Estimated by a model fitted to DFT

ML-estimated HSE06 gives the zirconium–silicon complex (Zr$_{\mathrm{Al}}$–Si$_{\mathrm{O}}$) in alpha-aluminium oxide [R$\bar{3}$c, No. 167] (remark: shallow levels aren't counted) a (3+/5+) thermodynamic transition level above the valence band edge of 1.95 eV. surrogate HSE06 predicts that the tin–lutetium complex (Sn$_{\mathrm{Hf}}$–Lu$_{\mathrm{Hf}}$) in monoclinic hafnium dioxide [P2$_{1}$/c, No. 14] (remark: shallow levels aren't counted) has a (−/0) thermodynamic transition level above the valence band edge of 0.58 eV.